Properties predicted by machine learning for possibly hypothetical materials (not simulated directly)

Q: What does ML-r2SCAN+rVV10 and r2SCAN give for ReBr3 [R-3m]?
A: The electron polaron binding is 53 meV.

Task: estimate the ML-r2SCAN+U result for CrScSbO6 [P-31c].
Answer: predicted band gap with spin-orbit coupling 0.34 eV

Q: What does ML-r2SCAN+rVV10 and r2SCAN give for Cs4 In1 Mg3 Pr3 Te11 [P2_12_12]?
A: The electron polaron mass is 0.71 m_e.

Task: estimate the ML-r2SCAN with HSE06's shift result for melt-quenched amorphous AlYON (43.1 at.% Al, 2.8 at.% Y, 24.9 at.% O and 29.2 at.% N) (remark: a learned potential made the glass; this method failed a lab check).
Answer: refractive index at 633 nm 1.939

Task: estimate the ML-r2SCAN+U and HSE06 result for Ni1 O6 Sc1 Te1 [P4_2nm].
Answer: largest thickness coupling k2 1.79 %

Q: What does ML-r2SCAN meta-GGA give for CeCaSi3 [Cmmm]?
A: The transverse sound speed is 3.51 km/s.

Q: What does ML-r2SCAN+rVV10 and r2SCAN give for As1 Rb2 Te2 [C2/m]?
A: The hole polaron mass is 2.36 m_e.

Q: What does ML-r2SCAN+rVV10 shifted to the HSE06 gap give for Ga1 H1 Se2 [Pm]?
A: The refractive index at long wavelengths is 2.34.

Task: estimate the ML-r2SCAN meta-GGA result for Ge8Ga6Sn [R-3].
Answer: resistivity times mean free path along worst axis 80 ×10⁻¹⁶ Ω m²

Task: estimate the ML-r2SCAN meta-GGA result for C1 Ir1 Tb1 [P6_3mc] (remark: 4f moments left out).
Answer: largest atomic moment 0.130 μB

Task: estimate the ML-r2SCAN meta-GGA result for SrAg3Zn2 [C2].
Answer: volume 20.6 Å³/atom

Task: estimate the ML-r2SCAN meta-GGA result for As4 O13 Zn3 [P-1].
Answer: Young's modulus 123 GPa

Task: estimate the ML-r2SCAN meta-GGA result for Cl1 Dy1 Ge1 O3 [C2/m].
Answer: elastic constant (C11) 170 GPa

Task: estimate the ML-r2SCAN meta-GGA result for La5 Mg1 S8 [I-4].
Answer: hydrostatic bulk modulus 73 GPa

Q: What does ML-r2SCAN+rVV10 give for Bi2 Ca4 P1 S1 [Imma]?
A: The reflectance (dip in reflectance) is 24.8 %.

Task: estimate the ML-r2SCAN+U and HSE06 result for Ca2 Mn3 O8 [P6_3mc].
Answer: largest longitudinal d 3.9 pC/N

Q: What does ML-r2SCAN meta-GGA give for YSc4Al14Zn2Au [P3m1]?
A: The hydrostatic bulk modulus is 91 GPa.

Q: What does ML-r2SCAN meta-GGA give for Ag1 Ga2 Na1 Se4 [I-4] (absolute temperature 300 K)?
A: The lattice thermal conductivity is 0.80 W/(m K).

Task: estimate the ML-r2SCAN+U result for Fe1 K1 O4 [Pnma].
Answer: lead of parallel spins over the best other order -4 meV per magnetic atom

Q: What does ML-r2SCAN meta-GGA give for B2 Co2 Mo1 [Cmc2_1]?
A: The interband ε2 (1 eV) is 50.2.

Q: What does ML-r2SCAN meta-GGA give for As2 Hg1 [Pna2_1]?
A: The largest longitudinal d is 2.5 pC/N.

Q: What does ML-r2SCAN+rVV10 give for Pt(111) on TaN-ended TaN(0001) (ε-TaN structure) (remark: this method failed a lab check)?
A: The work of adhesion (at most twice the metal's surface energy) is 2.64 J/m².

Task: estimate the ML-r2SCAN meta-GGA result for La4 Ni3 Re1 [Pmm2].
Answer: lowest plasmon 11.2 eV

Task: estimate the ML-r2SCAN+rVV10 shifted to the HSE06 gap result for Bi8 In4 K9 Rb3 [Ibam].
Answer: refractive index at 589 nm (along c) 3.47